compound  symmetry  method  n at 589 nm
CoCuO4Zr  P21/c  ML-r2SCAN+U shifted to the HSE06 gap  2.41